Calculated results with some random noise added

{"compound": "α-Al2O3", "space_group": "R-3c", "system": "C on Al's site", "method": "approximate HSE06 hybrid DFT", "(+2/+3) thermodynamic transition level above the valence band edge [eV]": 0.39}
{"compound": "4H-SiC", "space_group": "P6_3mc", "system": "vacancy-vacancy pair (Vac(Si)–Vac(Si))", "method": "approximate HSE06 hybrid DFT", "remark": "v_Si–v_Si(-4) can rearrange into a lower defect; v_Si–v_Si(-4) may not be converged; v_Si can rearrange into a lower defect", "binding energy Eb for Vac(Si)′′ + Vac(Si)′′ ⇌ (Vac(Si)–Vac(Si))′′′′ (energy released on pairing) [eV]": -1.68}
{"compound": "monoclinic HfO2", "space_group": "P2_1/c", "system": "Si-Mg pair (Si(Hf)–Mg(Hf))", "method": "approximate HSE06 hybrid DFT", "remark": "the host may rearrange around Mg_Hf–Si_Hf(0)", "(-2/0) thermodynamic transition level below the conduction band edge [eV]": 4.35}
{"compound": "A-type La2O3", "system": "Zr-Si pair (Zr(La)–Si(La))", "method": "approximate HSE06 hybrid DFT", "remark": "the host may rearrange around Si_La–Zr_La(-2)", "binding energy Eb for Si(La)′ + Zr(La)′ ⇌ (Si(La)–Zr(La))′′ (energy released on pairing) [eV]": 0.75}
{"compound": "cubic GaAs", "system": "Ga-Ga pair (Ga(As)–Ga(As))", "method": "approximate HSE06 hybrid DFT", "(+1/+2) thermodynamic transition level above the valence band edge [eV]": 0.58}
{"compound": "beta-Ga2O3", "space_group": "C2/m", "system": "Be on Ga's site next to Mg on Ga's site", "method": "approximate HSE06 hybrid DFT", "binding energy Eb for Be(Ga)× + Mg(Ga)× ⇌ (Be(Ga)–Mg(Ga))× (energy released on pairing) [eV]": 0.44}
{"compound": "ZrHfO4", "space_group": "Pc", "system": "La-Al pair (La(Zr)–Al(Hf)), an ordered alloy", "method": "approximate HSE06 hybrid DFT", "remark": "Al_Hf–La_Zr(0) can rearrange into a lower defect; the host may rearrange around Al_Hf–La_Zr(0); Al_Hf–La_Zr can rearrange into a lower defect", "(-2/0) thermodynamic transition level above the valence band edge [eV]": 2.15}
{"compound": "hafnon (HfSiO4)", "system": "vacancy-P pair (Vac(O)–P(Si))", "method": "approximate HSE06 hybrid DFT", "binding energy Eb for P(Si)• + Vac(O)•• ⇌ (P(Si)–Vac(O))••• (energy released on pairing) [eV]": -1.43}
{"compound": "baddeleyite (ZrO2)", "system": "Y-Nb pair (Y(Zr)–Nb(Zr))", "method": "approximate HSE06 hybrid DFT", "binding energy Eb for neutral pair from neutral constituents (energy released on pairing) [eV]": 3.6}
{"compound": "wurtzite AlN", "system": "C-C pair (C(N)–C(N))", "method": "approximate HSE06 hybrid DFT", "remark": "C_N–C_N(+4) may not be converged", "binding energy Eb for C(N)• + C(N)••• ⇌ (C(N)–C(N))•••• (energy released on pairing) [eV]": 3.71}
{"compound": "bixbyite In2O3", "system": "N-Mo pair (N(O)–Mo(In))", "method": "approximate HSE06 hybrid DFT", "binding energy Eb for Mo(In)•• + N(O)′ ⇌ (Mo(In)–N(O))• (energy released on pairing) [eV]": 2.47}
{"compound": "diamond-cubic Si", "space_group": "Fd-3m", "system": "migration of the Pt interstitial, neutral charge state", "method": "approximate HSE06 hybrid DFT", "migration barrier for 3D percolation [eV]": 0.48}
{"compound": "alpha-quartz SiO2", "space_group": "P3221", "system": "F on O's site next to a vacancy of Si", "method": "approximate HSE06 hybrid DFT", "remark": "the host may rearrange around v_Si(-2)", "binding energy Eb for F(O)• + Vac(Si)′′ ⇌ (F(O)–Vac(Si))′ (energy released on pairing) [eV]": 5.54}
{"compound": "C", "space_group": "Fd-3m", "system": "Be-Be pair (Be(C)–Be(C))", "method": "approximate HSE06 hybrid DFT", "binding energy Eb for Fermi energy at the conduction band edge (energy released on pairing) [eV]": -3.89}
{"compound": "2H-MoS2", "system": "vacancy-vacancy pair (Vac(S)–Vac(S))", "method": "approximate HSE06 hybrid DFT", "binding energy Eb for neutral pair from neutral constituents (energy released on pairing) [eV]": -0.29}